Estimated by a model fitted to DFT

We ran estimated HSE06 on Ga on O's site next to interstitial Cu in monoclinic ZrO2 and found that its charge-neutral pair binding energy is 2.61 eV.

We ran surrogate r2SCAN on Se migration by the vacancy mechanism in GeO2 [P3121] (α-quartz, on O's site, paired with a vacancy of O, charge 0) and found that its long-range migration barrier is 3.47 eV.

When a single N atom replacing Se directly beside the Ga_Zn substitutional defect in zinc-blende ZnSe [F-43m] is calculated with ML-predicted HSE06, the neutral binding energy is 3.21 eV.

We ran estimated HSE06 on Nb on In's site next to Sn on Ga's site in InGaZnO4 [P2/m] (an ordered alloy) and found that its binding energy when E_F lies at mid-gap is -0.48 eV.

We ran ML-estimated HSE06 on a single Mn atom replacing Al in the first coordination shell of one Ga atom in place of a host O atom in rhombohedral LaAlO3 [R-3c] (remark: shallow levels aren't counted) and found that its thermodynamic charge transition level (0/-1) from the valence band is 3.19 eV.

When interstitial vanadium diffusion in HfO2 [No. 29] (polar orthorhombic, q=+3) is calculated with surrogate r²SCAN, the migration barrier is 2.5 eV.

When the nearest-neighbour configuration of the Y_Ga substitutional defect and the Be-on-Ga substitution in wurtzite GaN [P63mc] is calculated with surrogate HSE06, the stabilization energy of the pair in Be_Ga(0) + Y_Ga(0) → Be_Ga–Y_Ga(0) is 0.36 eV.

We ran ML-estimated HSE06 on Pd on the Si site paired with a Li interstitial in diamond cubic Si [Fd-3m] and found that its complex binding energy for total charge -1 is 0.9 eV.

We ran ML-predicted HSE06 on a complex of substitutional Ca on the Ge sublattice and Ga in place of one Si atom in zinc-blende SiGe [F-43m] (an ordered alloy) and found that its binding energy (positive if they attract) (Ca_Ge(0) + Ga_Si(-1) → Ca_Ge–Ga_Si(-1)) is 0.41 eV.

When the F interstitial adjacent to As at a site normally held by Al in α-Al2O3 [R-3c] is calculated with ML-predicted HSE06, the binding energy of the -1 complex is 0.48 eV.

When Se substituting for N immediately neighbouring Sn substituting for B in bulk hexagonal BN is calculated with ML-predicted HSE06 (remark: shallow levels aren't counted), the +2/+1 ionization level above the VBM is 1.79 eV.

We ran ML-predicted r2SCAN on migration of interstitial phosphorus in AlAs [F-43m] (zinc-blende, charge -1) and found that its migration enthalpy is 0.89 eV.

When magnesium substituting for carbon paired with an extra, interstitial fluorine atom in 4H-SiC is calculated with ML-estimated HSE06, the energy lowering upon pairing, Mg_C(0) + F_i(-1) → Mg_C–F_i(-1) is 1.7 eV.

We ran ML-HSE06 on an interstitial Cl atom directly beside one Zn atom in place of a host In atom in zinc-blende InP and found that its binding energy with pair and constituents neutral is 1.66 eV.

When a nearest-neighbor pair of interstitial chromium and substitutional arsenic on the oxygen sublattice in MgO [Fm-3m] is calculated with surrogate HSE06, the binding energy of the pair in charge state +2 is 1.49 eV.

We ran estimated HSE06 on the nearest-neighbour pair of one Ba atom in place of a host In atom and the C_O substitutional defect in bixbyite In2O3 (remark: shallow levels aren't counted) and found that its E_C − ε(+5/+3) is 0.64 eV.

When Nb(i) in charge state +2 in HfSiO4 [I41/amd] (zircon-type) is calculated with ML-predicted r2SCAN, the activation energy for migration is 0.51 eV.

We ran ML-estimated HSE06 on the Na_i defect next to one Mg atom in place of a host Si atom in α-quartz SiO2 [P3221] and found that its energy lowering upon pairing, Mg_Si(-2) + Na_i(+1) → Mg_Si–Na_i(-1) is 2.6 eV.

We ran ML-HSE06 on the 1NN complex of Mo substituting for Ga with substitutional Zr on the Ga site in β-Ga2O3 (remark: shallow levels aren't counted) and found that its thermodynamic +3/+2 level above the valence band is 1.7 eV.

When interstitial N and a single Al interstitial side by side in wurtzite AlN [P63mc] is calculated with ML-predicted HSE06, the binding energy (positive if they attract) (between neutral defects) is 6.03 eV.

We ran estimated HSE06 on Ga on Te's site next to I on Te's site in zinc-blende CdTe and found that its binding energy when E_F lies at the conduction band's bottom is 0.49 eV.

When one Al atom in place of a host Zr atom in the first coordination shell of interstitial Na in HfZrO4 [Pc] (an ordered alloy) is calculated with surrogate HSE06, the binding energy (positive if they attract) (Fermi level at mid-gap) is 0.85 eV.

When Sn hopping via vacancies in Ge [Fd-3m] (diamond-cubic, on Ge's site, paired with a vacancy of Ge, charge 0) is calculated with ML-r2SCAN, the rate-limiting migration barrier is 1.04 eV.

We ran estimated HSE06 on a complex of aluminum on the silicon site and an In_Si substitution in β-Si3N4 (remark: shallow levels aren't counted) and found that its ε(0/-1) − E_V is 0.61 eV.

When the C-on-O substitution immediately neighbouring Fe at a site normally held by La in hexagonal La2O3 is calculated with ML-predicted HSE06, the binding energy of the complex formed via C_O(-2) + Fe_La(-1) → C_O–Fe_La(-3) is 0.71 eV.

We ran estimated HSE06 on N at an O site next to a vacancy on the Be site in wurtzite BeO [P63mc] and found that its stabilization energy of the pair in N_O(0) + v_Be(0) → N_O–v_Be(0) is 2.8 eV.